Rough figures, taken from calculations and perturbed at random

theta-Al₂O₃, oxygen divacancy (V_O–V_O) by approximate hybrid DFT (HSE06) -> Eb (V_O× + V_O•• → (V_O-V_O)••, > 0 is attractive) -0.07 eV
monoclinic HfO₂ in P2₁/c, no. 14, H–N defect pair (Hᵢ–Nᵢ) by approximate hybrid DFT (HSE06) (remark: the host may rearrange around H_i–N_i(-4); H_i–N_i(-4) may not be converged; H_i–N_i can rearrange into a lower defect; N_i(-3) can rearrange into a lower defect; the host may rearrange around N_i(-3); N_i can rearrange into a lower defect) -> Eb (n-type limit, EF = Ec, > 0 is attractive) -0.39 eV
Si-I, B–Bi defect pair (B_Si–Bi_Si) by approximate hybrid DFT (HSE06) -> Eb (neutral pair from neutral constituents, > 0 is attractive) 1.88 eV
wurtzite ZnO in P63mc, In on Zn's site next to Na on Zn's site by approximate hybrid DFT (HSE06) (remark: a level of Na_Zn may be missing) -> Eb (neutral pair from neutral constituents, > 0 is attractive) 3.12 eV
ordered Hf₀.₅Zr₀.₅O₂ in Pc, no. 7, La–Si defect pair (La_Hf–Si_Hf), compositionally ordered alloy by approximate hybrid DFT (HSE06) -> Eb (La_Hf′ + Si_Hf• → (La_Hf-Si_Hf)×, > 0 is attractive) 0.54 eV
beta-Si₃N₄ in P6₃/m, no. 176, P–O defect pair (P_Si–Oᵢ) by approximate hybrid DFT (HSE06) (remark: the host may rearrange around P_Si–O_i(-3); some electrons of P_Si(-3) may be the host's own; the host may rearrange around O_i(-2)) -> Eb (n-type limit, EF = Ec, > 0 is attractive) -1.53 eV
m-ZrO₂, Ge–Sc defect pair (Ge_Zr–Sc_Zr) by approximate hybrid DFT (HSE06) -> Eb (EF = Ev + Eg/2, > 0 is attractive) 0.24 eV